Ca8In15O32Sc [R-3m] was studied in ML-r²SCAN, where its estimated band gap volume deformation potential equals -4.53 eV.

O34Ra2V14W3 [Cm] was studied in ML-r2SCAN+U, where its widest gap in the phonon density of states equals 18 cm⁻¹.